Estimated by a model fitted to DFT

{"formula": "WB2(0001) [P6_3/mmc] grown on Sc5Si3(0001) [P6_3/mcm]", "xc": "ML-r2SCAN+rVV10", "W_sep [J/m2]": 4.2}
{"formula": "Pm-3m VIr3(111) on Fm-3m Ag(111)", "xc": "ML-r2SCAN+rVV10", "W_sep [J/m2]": 3}